Approximate values: calculated results with some random noise added.

Applied to the C_O defect in m-HfO2, approximate HSE gives the metastable (0/1-) acceptor level below the conduction band as about 3.49 eV.
For reference, the approximate HSE metastable (3+/2+) triple donor level below the conduction band for N vacancy in beta-Si3N4 (P63/m) is about 5.13 eV.
For the metastable (5+/4+) transition level below the conduction band for Al_Zn–N_O in InGaZnO4 (P2/m, ordered alloy phase) (remark: Al_Zn–N_O(+5) has rearranged away from the named sites; Al_Zn–N_O(+5) may not be converged; the host may rearrange around Al_Zn–N_O(+5)), the approximate HSE value is 2.2 eV.
In this work, the metastable (0/1-) acceptor level below the conduction band for Zn on Ga's site next to a vacancy of Ga in β-Ga2O3 (C2/m) (remark: Zn_Ga–v_Ga can rearrange into a lower defect) at the approximate HSE level is 2.32 eV.
Question: For Al_C–Si_C in diamond (C), what is the metastable (2-/3-) triple acceptor level below the conduction band in approximate HSE? Answer: 0.0 eV.
The metastable (0/1-) acceptor level below the conduction band that approximate HSE assigns to Ca on Hf's site next to Zr on Hf's site in monoclinic HfO2 (P21/c) (remark: the host may rearrange around Ca_Hf–Zr_Hf(0)) is 4.2 eV.
When Al_Hf–Lu_Hf in monoclinic HfO2 (P2_1/c) is treated with approximate HSE, the metastable (1-/2-) double acceptor level below the conduction band is about 4.3 eV.
Approximate HSE puts the metastable (5+/4+) transition level below the conduction band for C on O's site next to Mo on In's site in bixbyite In2O3 (Ia-3) (remark: a level of C_O–Mo_In may be missing) at 1.36 eV.
In this work, the metastable (0/1-) acceptor level below the conduction band for Li_Zn–N_O in wurtzite ZnO (P6_3mc) at the approximate HSE level is about 1.54 eV.
In the case of C_Si–Hf_Si in alpha-quartz SiO2 (P3_221) (remark: C_Si–Hf_Si can rearrange into a lower defect), the metastable (0/1-) acceptor level below the conduction band from approximate HSE is 1.38 eV.
For reference, the approximate HSE metastable (1-/2-) double acceptor level below the conduction band for P_Si–H_i in beta-Si3N4 is 1.7 eV.
Modelling F_O–Ge_La in hexagonal La2O3 with approximate HSE, one finds that the metastable (3-/4-) transition level below the conduction band is about 1.1 eV.
At the approximate HSE level, the metastable (1+/0) donor level below the conduction band for Cl on Te's site next to In on Cd's site in zinc-blende CdTe (F-43m) is 0.31 eV.
Modelling La on Sr's site next to a vacancy of Ti in tetragonal SrTiO3 (I4/mcm) (remark: sensitive to the host's soft mode; the perfect host can distort, which the reference lacks; the host may rearrange around La_Sr–v_Ti(0); La_Sr–v_Ti can rearrange into a lower defect) with approximate HSE, one finds that the metastable (0/1-) acceptor level below the conduction band is about 1.7 eV.
The table lists the approximate HSE metastable (1-/2-) double acceptor level below the conduction band for Si_Hf–O_i in HfZrO4 (Pc, ordered alloy phase) as 4.38 eV.
Density functional theory with approximate HSE puts the metastable (1-/2-) double acceptor level below the conduction band for H_i–H_i in sinoite (Si2N2O) (remark: the host may rearrange around H_i–H_i(-2)) at 3.50 eV.
For the metastable (1-/2-) double acceptor level below the conduction band for Zr on Ga's site next to a vacancy of Ga in beta-Ga2O3 (C2/m) (remark: Zr_Ga–v_Ga can rearrange into a lower defect), the approximate HSE value is about 2.93 eV.
For Mg_Sc–Mg_Sc in C-type Sc2O3, the approximate HSE metastable (1-/2-) double acceptor level below the conduction band is 4.69 eV.
